Estimates from a network trained on simulations for real and hypothetical materials (not first-principles results):

Ta4NiB (space group P4/mcc)
functional: ML-r²SCAN
C12: 161 GPa

monoclinic Li12N2Br2Cl8 (space group P21/c)
functional: ML-r²SCAN+rVV10
volume per atom: 17 Å³/atom